Surrogate-model predictions for real and hypothetical materials (not calculations).

crystal & symmetry & functional & electronic dipole polarizability [Å³ per formula unit] \\
\hline
ZnBeO2 & Pmc21 & ML-HSE & 3.7 \\
KSbSe2 & R-3m & ML-HSE & 20 \\